Estimated by a model fitted to DFT

| compound | theory | remark | work of separation W_sep [J/m^2] |
|---|---|---|---|
| pyrite-type PtAs2(100) with a tetragonal SnF4(001) overlayer | ML-estimated r2SCAN+rVV10 | - | 0.4 |
| trigonal CaMg2Sb2(0001) with an orthorhombic SrSi6N8(010) overlayer | ML-estimated r2SCAN+rVV10 | - | 1.2 |
| monoclinic As2Te3(001) with a hexagonal YSi2(11-20) overlayer | ML-estimated r2SCAN+rVV10 | this method failed a lab check: work of separation | 0.8 |
| Pnnm CrB4(101) on Fm-3m Co(100) | ML-estimated r2SCAN+rVV10 | - | 4.3 |
| Immm Ti3B4(001) on Pnma Sr2Si(100) | ML-estimated r2SCAN+rVV10 | this method failed a lab check: work of separation | 1.6 |
| monoclinic NbAs2(20-1) with a body-centered cubic Ra(110) overlayer | ML-estimated r2SCAN+rVV10 | - | 1.8 |
| P-6m2 MoP(0001) on R-3m MgB9N(0001) | ML-estimated r2SCAN+rVV10 | this method failed a lab check: work of separation | 4.2 |
| cubic GaSb(110) with a Nowotny–Juza LiZnN(110) overlayer | ML-estimated r2SCAN+rVV10 | - | 1 |
| tetragonal AlInAs2(100) [zincblende (110)] with a cubic YP(100) overlayer | ML-estimated r2SCAN+rVV10 | this method failed a lab check: work of separation | 1 |
| La(111) on W2C(101) (ζ-Fe2N structure) | ML-estimated r2SCAN+rVV10 | this method has passed no lab check, and failed one on pairs that react | 3.2 |
| hexagonal LaSeF(0001) with a cubic HfO2(111) overlayer | ML-estimated r2SCAN+rVV10 | - | 1.3 |
| β-Co(110) with a cubic Laves phase ScNi2(110) overlayer | ML-estimated r2SCAN+rVV10 | - | 5 |
| tetragonal Si3Ge(112) [diamond structure (110)] with an orthorhombic ZrSi(010) overlayer | ML-estimated r2SCAN+rVV10 | this method failed a lab check: work of separation | 2.1 |
| rhombohedral NaBiO3(0001) with a monoclinic Pt3Si(110) overlayer | ML-estimated r2SCAN+rVV10 | this method failed a lab check: work of separation | 2 |
| tetragonal ScPO4(110) with a cubic SrPd2(111) overlayer | ML-estimated r2SCAN+rVV10 | this method failed a lab check: work of separation | 1.2 |
| orthorhombic SiS2(110) with an orthorhombic Zr3AlN(001) overlayer | ML-estimated r2SCAN+rVV10 | this method failed a lab check: work of separation | 1.8 |
| orthorhombic TiSi(110) with an orthorhombic Nb2C(100) overlayer | ML-estimated r2SCAN+rVV10 | - | 3.5 |
| cubic SrZrO3(100) with a cubic PbSe(100) overlayer | ML-estimated r2SCAN+rVV10 | - | 1.2 |
| L21 Co2FeGa(100) with a cubic NiAl(110) overlayer | ML-estimated r2SCAN+rVV10 | - | 3.6 |
| C2/m Ni3Sn4(001) on P-43m Cu3TaTe4(100) | ML-estimated r2SCAN+rVV10 | this method failed a lab check: work of separation | 0.9 |
| Fe(110) on top of CaCO3(10−14) | ML-estimated r2SCAN+rVV10 | this method failed a lab check: a work of adhesion's change between two substrates | 0.9 |
| hexagonal Mg(10-10) with a tetragonal CrO2(101) overlayer | ML-estimated r2SCAN+rVV10 | - | 3.1 |
| Pm-3m RuAl(110) on P63/mmc Zr2InN(0001) | ML-estimated r2SCAN+rVV10 | - | 4.8 |
| face-centered cubic Rh(111) with a cubic TiRu(100) overlayer | ML-estimated r2SCAN+rVV10 | - | 5.7 |
| Co(0001) on top of corundum-type Ga2O3(11−20) | ML-estimated r2SCAN+rVV10 | this method failed a lab check: a work of adhesion's change between two substrates | 1.6 |
| Ir(111) on top of TiC(001) | ML-estimated r2SCAN+rVV10 | this method has passed no lab check, and failed one on pairs that react | 3.5 |
| I-4 Zr3Te(101) on Cmce Ga(111) | ML-estimated r2SCAN+rVV10 | - | 2.6 |
| rhombohedral CrGeTe3(0001) with a tetragonal ZrSiSe(001) overlayer | ML-estimated r2SCAN+rVV10 | this method failed a lab check: work of separation | 0.3 |
| monoclinic ZnV2O6(10-1) with a tetragonal NbAs(001) overlayer | ML-estimated r2SCAN+rVV10 | this method failed a lab check: work of separation | 2.6 |
| monoclinic NbTe2(20-1) with an A15 Nb3Au(111) overlayer | ML-estimated r2SCAN+rVV10 | - | 2.4 |
| orthorhombic HfSi2(021) with a TaN(10-10) (P-6m2) overlayer | ML-estimated r2SCAN+rVV10 | - | 1.8 |
| Sr(111) on Sr2TiO4(001) (K2NiF4 structure) | ML-estimated r2SCAN+rVV10 | this method failed a lab check: a work of adhesion's change between two substrates | 0.8 |